Predictions of a model fitted to DFT:

ML-r2SCAN meta-GGA predicts that La<sub>3</sub>Mg<sub>3</sub>CoNi<sub>6</sub>Ir<sub>2</sub> (#187) has a plasma frequency of 2.23 eV. ML-r2SCAN meta-GGA predicts that Cu<sub>6</sub>Pd<sub>3</sub>O<sub>6</sub>(BO<sub>3</sub>)<sub>2</sub> (110) (#65) has an ionization potential of 5.66 eV. ML-HSE06 on a learned potential's paths predicts that arsenic vacancy (V<sub>As</sub>) diffusion in Sr<sub>3</sub>Al<sub>2</sub>As<sub>4</sub> (#15) (ion charge: -3, path: the easiest) has a migration barrier of 0.93 eV. ML-r2SCAN meta-GGA gives the interface between largely disordered Ta<sub>3</sub>Be and a-SiO<sub>2</sub> (remark: a learned potential made the glass) a unrelaxed work of separation of 2.99 J/m².